According to ML-r2SCAN+rVV10 shifted to the HSE06 gap, SH2FI (Pna21) has a static refractive index n(0) of 1.9. At the ML-r2SCANh level, SrB₂C₂ (Pnnm) shows an average volume per atom of 12 Å3/atom. At the ML-r2SCAN meta-GGA level, AmScO3 (C2) shows an electron DOS effective mass of 10 m_0. According to ML-HSE06 hybrid DFT, GaMg₂LiSe₄ (I4̄2m) has a predicted minimum direct energy gap of 3.4 eV. According to ML-r2SCAN meta-GGA, Pt₅Ni₂Cu₂ (C2/m) has a μ_0M of 0.29 T. According to ML-r2SCAN meta-GGA, PtRuCaGe₂ (I4̄m2) (remark: probably metallic, and in good metals electrons carry most of the heat) has a κ_min of 0.8 W/m-K. At the ML-r2SCAN+U shifted to the HSE06 gap level, Mn₃Ti₁₈LaO₃₈ (Cc) shows a direct absorption coefficient at 589 nm of 8 per μm. At the ML-r2SCAN+U level, NiLiTe₂O₈ (P1̄) shows a predicted SOC-corrected band gap of 0.9 eV. According to ML-r2SCAN+rVV10, a NbTe₄(111)/CrP₂(201̄) (C2/m) stack has a contact potential across the interface of -0.4 eV. At the ML-r2SCAN+rVV10 level, GaScS₂ (R3̄m) shows a conduction-band effective mass parallel to the ab plane of 0.6 m_0. At the ML-r2SCAN shifted to the HSE06 gap level, Ga₂CdMgSe₆S (Pna2₁) shows a direct absorption edge (α = 10 μm⁻¹) of 3.2 eV. At the ML-r2SCAN meta-GGA level, Sb₃PS₃ (Cm) shows an electron DOS effective mass of 0.6 m_0.